Neither calculated nor measured, every value below is a machine-learned model's estimate of what the named method would find. Some random noise has been added.

If you need the dopant segregation energy (positive if the dopant prefers the semiconductor interior to every interface site) for a single Te atom replacing Si at the boundary between Si(001) and a film of Ni3Ge (remark: an idealized interface), ML-predicted r2SCAN gives -1.8 eV.
With the ML-predicted r2SCAN functional, the interface segregation energy for the H_i defect in the interfacial region of amorphous Lu0.8Ti0.2O1.6/Si(001) (remark: an idealized interface; a learned potential made the glass) works out to about -1.0 eV.
The value we adopt for the ML-predicted r2SCAN segregation energy (dopant energy at the best interface site minus that inside the semiconductor) of a single Fe interstitial at the boundary between Ge(110) and a film of V3Si (remark: an idealized interface) is -3.5 eV.
Entry for N substituting for Ge in the interfacial region of TiSi/Ge(111) (remark: an idealized interface): ML-predicted r2SCAN segregation energy (best interface site versus semiconductor bulk, negative values favour pile-up) = -4.5 eV.
The value we adopt for the ML-predicted r2SCAN interface segregation energy (lowest-energy interface site minus semiconductor bulk site) of one Cr atom in an interstitial position at the interface that Ge(001) forms with Sc (hcp) (remark: an idealized interface) is -1.6 eV.
Checked the ML-predicted r2SCAN segregation energy (minimum dopant energy over interface sites minus its energy within the semiconductor) for the Al interstitial placed at the Zr (hcp)-on-Ge(111) interface (remark: an idealized interface) and got -3.5 eV.
For reference, the ML-predicted r2SCAN interfacial dopant segregation energy for a single In atom replacing Si placed at the Gd5Si3-on-Si(111) interface (remark: an idealized interface) is -1.2 eV.
The predicted interface segregation energy (referenced to the dopant inside the semiconductor, negative if the best interface site attracts it) for the Zn_i defect at the plane of contact between Hf5Si3 (Mn5Si3 type) and Ge(110) (remark: an idealized interface), using ML-predicted r2SCAN, is -2.1 eV.
In this work, the dopant segregation energy (best interface site relative to the semiconductor interior, negative if the interface is preferred) for the HfNi2Si2/Si(001) heterointerface hosting an interstitial C atom (remark: an idealized interface) at the ML-predicted r2SCAN level is about -2.4 eV.
The short answer is that the ML-predicted r2SCAN interfacial segregation energy for the Ti interstitial sitting between the Ir film and the Si(110) surface (remark: an idealized interface) is -2.1 eV.
ML-predicted r2SCAN solute segregation energy (energy with the dopant at its preferred interface site less that with it in the semiconductor) for an extra Fe atom between lattice sites at the Si(001) face beneath a layer of Lu (remark: an idealized interface): about -2.39 eV.
Note on a single Na interstitial at the boundary between SiGe(110) and a film of V3Ge (relaxed from COD 1538974) (remark: an idealized interface): segregation energy (best interface site versus semiconductor bulk, negative values favour pile-up) with ML-predicted r2SCAN is -0.07 eV.
For the interfacial segregation energy (energy at the preferred interface site, taking the semiconductor interior as zero) of an interstitial Ru atom at the interface of PdGa5 on Si(110) (remark: an idealized interface), ML-predicted r2SCAN yields about -1.9 eV.
